Estimates from a network trained on simulations for possibly hypothetical materials.

non-crystalline Se$_{0.92}$La$_{0.08}$; ML-r2SCAN+rVV10 (remark: a learned potential made the glass); ΔE$_{form}$: -0.1 eV atom⁻¹